Q: What does ML-r2SCAN with HSE06 band edges give for the ErSb/AlGaN2 (0001) contact (remark: this method failed a lab check; 4f levels left out)?
A: The electron barrier is 1.38 eV.

Q: What does ML-r2SCAN with HSE06 band edges give for the ScGe/ZnO (000-1) contact (remark: this method failed a lab check)?
A: The electron barrier is 0.01 eV.